Neural-network predictions

formula & symmetry & system & functional & remark & result \\
\hline
Pd$_{2}$Ru$_{3}$FeTi$_{2}$B$_{2}$ & P2/m & - & ML-r²SCAN & - & predicted energy band gap 0.00 eV \\
Sr$_{5}$Sb$_{4}$(201) surface & Cmce & from the bulk band edges & ML-r²SCAN+rVV10 & - & ionization potential (IP) 3.50 eV \\
MoNb$_{2}$Ta(110) surface & F$\bar{4}$3m & - & an ML model of the study of adsorption in HSE06+D4 (starting from r²SCAN's structures) & - & energy of adsorption of hydrogen from D4-corrected HSE06 -1.19 eV \\
Zr$_{8}$Ge$_{7}$MoO$_{32}$ & I$\bar{4}$ & - & ML-r²SCAN & - & electron effective mass 9.4 m₀ \\
silicon(100)–rhodium germanide interface, with segregated Ba & - & - & ML-r²SCAN & - & interfacial energy per unit area (γ$_{int}$) 0.30 J m-2 \\
gallium nitride (10$\bar{1}$0)–Ta$_{5}$B$_{6}$ interface & - & - & ML-r²SCAN with HSE06 band edges & this method failed a lab check & n-type Schottky barrier 0.89 eV \\
Al$_{0.25}$Ga$_{0.75}$Sb/aluminum antimonide interface (substrate: In$_{0.375}$Al$_{0.625}$As(001)) & - & - & ML-HSE06 + spin-orbit coupling & this method failed a lab check & barrier height for electrons going from Al$_{0.25}$Ga$_{0.75}$Sb to AlSb -0.16 eV \\
amorphous Al61Hf21La18 oxide & - & - & ML-r²SCAN+rVV10 & a learned potential made the glass & mass per unit volume 5.38 g/cc \\
Rh$_{6}$Ir$_{2}$Sc & P$\bar{3}$1m & - & ML-r²SCAN & - & predicted energy band gap 0.00 eV \\
F-43m BN(110) on P6/mmm LaCu2(10-11) & - & - & ML-r²SCAN+rVV10 & this method failed a lab check & work of interfacial separation 1.57 J m-2 \\
glassy Ge$_{14}$Sb$_{48}$Te$_{38}$ & - & - & ML-r²SCAN with HSE06's shift & a learned potential made the glass; this method failed a lab check & predicted Tauc gap energy E$_{T}$ 0.34 eV \\
Cu$_{2}$YO$_{10}$P$_{2}$ & C2/m & - & ML-r²SCAN & - & hole eff. mass 4.5 m₀ \\
Bi3TeSe2 & P-3m1 & - & ML-r²SCAN & - & predicted energy band gap 0.00 eV \\
glassy Ge$_{26}$Si$_{22}$Se$_{52}$ & - & - & ML-r²SCAN+rVV10 & a learned potential made the glass & elastic modulus (E) 25.5 GPa \\
Ir$_{3}$V$_{2}$NbTa$_{3}$ & C2/m & - & ML-r²SCAN & - & bulk modulus K 263 GPa \\
MoMgCsF$_{6}$ & Imma & - & ML-HSE06 & - & predicted energy band gap 3.99 eV \\
glassy Si$_{0.7}$Hf$_{0.23}$Y$_{0.07}$O$_{0.982}$N$_{0.655}$ & - & - & ML-r²SCAN & a learned potential made the glass & static dielectric constant 9.8 \\
SbPO$_{4}$ (antimony orthophosphate) & P2$_{1}$/m & (100)-oriented surface & ML-r²SCAN+rVV10 & - & ionization potential (IP) 6.81 eV \\
Mg$_{3}$Si$_{6}$P$_{8}$ & P4$_{3}$32 & P vacancy (VP) & ML-r²SCAN+rVV10 with HSE06 band edges & further charges may be stable & (0/1-) thermodynamic transition level above the valence band edge 1.61 eV \\
cubic barium zirconate (110)/cubic aluminum arsenide (110) heterojunction & - & - & ML-r²SCAN+rVV10 with HSE06 band edges & - & barrier height for holes going from BaZrO$_{3}$ to AlAs -3.35 eV \\
Cu$_{4}$SrO$_{4}$(100) surface & P4/nbm & - & an ML model of the study of adsorption in HSE06 (starting from r²SCAN's structures) & - & HSE06 adsorption energy of CO -1.02 eV \\
crystalline NiCaN$_{2}$/amorphous alumina interface & - & - & ML-r²SCAN & a learned potential made the glass & W$_{sep}$ (unrelaxed) 1.85 J m-2 \\
TiCu2Al & I41/amd & neutral Ti vacancy, Ti-rich & ML-r²SCAN & - & ΔE$_{f}$ 1.75 eV \\
Zn$_{2}$Hf$_{4}$N(10$\bar{1}$2) surface & P$\bar{3}$1m & - & ML-r²SCAN+rVV10 & - & surface formation energy 2.21 J m-2 \\
Sn$_{5}$Ni$_{2}$La$_{4}$(20$\bar{1}$) surface & C2/m & - & ML-RPBE & - & hydrogen adsorption energy calculated with the RPBE functional -0.33 eV \\
YbMgNi4 & F-43m & - & ML-r²SCAN & - & bulk modulus K 129 GPa \\
Ir (iridium) & P6$_{3}$/mmc & Ir hopping between interstitial positions, path: the easiest & ML-r²SCAN on a learned potential's paths & - & activation energy for migration 0.77 eV \\
NbHf$_{2}$LaN$_{4}$ & P2$_{1}$/m & - & ML-r²SCAN & - & predicted energy band gap 0.00 eV \\
hexagonal InGaO$_{3}$(0001)/cubic zinc telluride (100) heterojunction & - & - & ML-r²SCAN+rVV10 with HSE06 band edges & - & barrier height for holes going from InGaO$_{3}$ to ZnTe -3.25 eV \\
NiLaGe$_{3}$ & I4mm & Ni and Ge on each other's sites, charge: 0 & ML-r²SCAN & - & defect formation energy E$_{form}$ of a closely spaced antisite pair 1.21 eV \\
MgY$_{2}$La$_{8}$ & C2/m & neutral La vacancy (VLa), lanthanum-rich environment & ML-r²SCAN & - & ΔE$_{f}$ 1.17 eV \\
glassy (SiO$_{2}$)$_{0.726}$(MgO)$_{0.221}$(B$_{2}$O$_{3}$)$_{0.053}$ & - & - & ML-r²SCAN with HSE06's shift & a learned potential made the glass; this method failed a lab check & predicted Tauc gap energy E$_{T}$ 6.72 eV \\